Estimates, from a fitted model

# ML-estimated lattice constant [ångströms]; ML-estimated incompressibility [GPa]; ML-estimated characteristic Debye temperature [K]; ML-estimated thermal conductivity [W/(cm K)]; ML-estimated formation enthalpy per atom [eV/atom]
Er2PN2 (I4/mmm), 4.807, 115, 336, 0.071, -1.6
SbPN2 (I-42d), 5.844, 103, 426, 0.121, -0.06
BaFe2As0.49P1.51 (I4/mmm), 3.916, 78, 370, 0.0327, -0.8
HoRu6Ge4 (P-6m2), 6.68, 201, 361, 0.098, -0.43
V2P0.23As0.77C (P63/mmc), 3.137, 208, 604, 0.230, -0.60
Mn3Cu0.36Pd0.64N0.92 (Pm-3m), 3.932, 130, 387, 0.099, -0.35
ErGa3Sb4O12 (R32), 9.76, 67, 315, 0.0173, -2.0
Ti0.978Nb0.1Al0.8298Ga0.0922 (P4/mmm), 3.426, 113, 497, 0.198, -0.40
Mo3Ce2Pd9P7 (P-6), 9.88, 158, 280, 0.0241, -0.78
NaZnCoF6 (P42/mnm), 5.481, 58, 382, 0.0247, -2.5
Pr2Pt2O7 pyrochlore, 10.29, 196, 418, 0.051, -2.2
S2Ga (I4/mmm), 5.223, 29.7, 265, 0.0454, -0.73
ScP12Ru4 (Im-3), 8.04, 178, 590, 0.079, -0.65
GeBi2Sb2O2 (P-3m1), 4.459, 51, 180, 0.0243, -0.69
Ba5Pr8Zn4O21 (I4/m), 7.78, 117, 359, 0.0175, -3.1
K2CsPdO2 (I4/mmm), 6.57, 33.2, 203, 0.0106, -1.2
Nb3Au0.27Pt0.73 (Pm-3n), 5.367, 229, 302, 0.079, -0.32
Ba3As2O3S4 (P63), 9.45, 37.6, 231, 0.0131, -1.9
SrIn2Al2 (I4/mmm), 4.650, 51, 242, 0.260, -0.33
Na2ZrAl2O6 (R-3m), 5.647, 102, 550, 0.0311, -3.2
InFe2 (P63/mmc), 4.287, 111, 306, 0.160, 0.08
Cd2As0.95P0.05 (P4/nmm), 7.48, 58, 183, 0.0131, -0.09
AgNa2 (P63/mmc), 5.897, 17.4, 174, 0.77, 0.01
Cr3RhN0.92O0.08 (Pm-3m), 3.900, 200, 463, 0.128, -0.35